Estimates for ideal, clean interfaces

ML-estimated r²SCAN+rVV10 gives Nb5Se4(100) on a ZrSi2(010) substrate a W_sep of 1.1 J m-2.
ML-estimated r²SCAN+rVV10 predicts that InTe(111) on a GdSb(100) substrate has a W_sep of 0.86 J m-2.
ML-estimated r²SCAN+rVV10 gives HfIr3(111) on a Ga2AsP(100) [zincblende (110)] substrate (remark: this method failed a lab check: work of separation) a W_sep of 2.91 J m-2.
ML-estimated r²SCAN+rVV10 predicts that CaPtF6(01-12) on a CdF2(111) substrate has a W_sep of 0.57 J m-2.
ML-estimated r²SCAN+rVV10 predicts that Pd3Te2(010) on a RbSmS2(10-11) substrate (remark: this method failed a lab check: work of separation) has a W_sep of 0.69 J m-2.
ML-estimated r²SCAN+rVV10 predicts that Sr3Ti2O7(001) on a CsBr(100) substrate has a W_sep of 0.23 J m-2.
ML-estimated r²SCAN+rVV10 gives CoAl(110) on a Zn3Mo2O9(001) substrate (remark: this method failed a lab check: work of separation) a W_sep of 1.31 J m-2.
ML-estimated r²SCAN+rVV10 gives CoB(110) on a SrTiO3(100) substrate (remark: this method failed a lab check: work of separation) a W_sep of 1.85 J m-2.